Estimates only: a machine-learned model predicted what each named method would give, and no value below is a calculation or measurement. Some random noise has been added.

Method: surrogate DFT-r2SCAN; property: interfacial work of separation (both surfaces relaxed, impurity retained by the one that binds it more strongly); structure: a layer of Os(0001) on a substrate of YF$_{3}$(001) with a sheet density of 2.3e14 F atoms per cm² sandwiched between them (remark: not checked against measurements); value: 0.5 J/m2.
Within the surrogate DFT-r2SCAN approximation, the relaxed work of separation for a layer of Ta(110) on a substrate of TiO2-terminated SrTiO$_{3}$(001) with 11.9 atoms/nm² of O sandwiched between them (remark: not checked against measurements) takes the value 0.9 J/m2.
Using surrogate DFT-r2SCAN, we find that the relaxed film-substrate work of separation for Ag(001)/W-terminated WC(0001) with 5.7e14 atoms/cm² of Cr between film and substrate (remark: not checked against measurements) is 2.26 J/m2.
Checked the surrogate r2SCAN+rVV10 impurity-modified work of separation for B-terminated ZrB$_{2}$(0001) covered first with S at an areal density of 3.5 nm^-2 and then with Bi(0001) (remark: this method has passed no lab check, and failed one on pairs that react) and got about 1.12 J/m2.
